compound & theory & barrier height ΦBn [eV] \\
\hline
Tl(0001) on LaInO3(010) (orthorhombic perovskite structure) & ML-r²SCAN+rVV10 with HSE06 band edges & 1.70 \\
film of Fe(110) on Si3N4(0001) (β-silicon nitride type) & ML-r²SCAN+rVV10 with HSE06 band edges & 3.61 \\